Estimates, from a fitted model

For each compound: ML-estimated formation enthalpy per atom [eV/atom]; ML-estimated total thermal conductivity [W/(m K)]; ML-estimated atomic volume [Å³]; ML-estimated Debye temperature Θ_D [kelvin]
Hf5Pb3 -0.36 5.1 23 180
LiFe₆SbO₁₂ -1.75 5.0 10.8 530
Hg2Mo0.03W0.97O4 -1.45 1.23 16.4 180
PrCu₆O₈ -1.26 3.21 12.3 390
Si₀.₁Ti₀.₉H₁.₅ -0.50 10.3 8.1 630
VSb (Fm-3m) -0.22 8.8 19.1 290
YDy -0.06 10.8 32 200
Ba₄GeI₄ -1.70 0.59 45 140
NdSeI -1.96 1.11 35 160
CsPF₆ -3.00 1.27 16.9 170
RbIn₃H₂N₄ -0.14 4.94 14.9 320
K₂TiO₃ -2.69 2.32 16.6 370
YCo -0.17 13.9 20 290
Ce₃P -0.86 2.70 27 190
FeI3 (P21/c) -0.30 1.11 36 120
Gd₂MgSnO₆ -3.16 3.59 12.3 460
K₃WN₃ -0.54 2.25 20 250
K₄O₃ -1.28 1.96 20 290
In₁.₈Fe₀.₂O₃ -1.86 5.7 12.5 420
I3N 0.35 1.11 37 100
TlSI -0.29 0.52 33 110
ZrSiS₄ -1.31 2.85 22 320
PCl₅ -0.75 1.23 28 160
Fe2Se3 -0.35 3.04 18.2 210
NbGa1.19Cu0.81 -0.32 19.8 15.0 390
TbYb₂ (P6₃/mmc) -0.04 1.98 38 120
Mn2S -0.52 3.54 13.9 390
KGaH₂CO₅ -1.74 1.65 11.1 400
SbAu3IBr3F30 -1.31 0.88 16.3 160
In₀.₈₁₄₈Al₀.₀₂₅₂Te -0.42 0.58 33 150
Ca(BrO3)2 (P21/c) -0.77 2.00 15.5 280
CsAlSe₂ -1.40 1.04 34 140